Approximate values from a learned model for real and hypothetical materials (not first-principles results):

ML-r2SCAN meta-GGA run on orthorhombic YAgAs2 (space group Pnma) finished: r2SCAN plasma frequency = 2.25 eV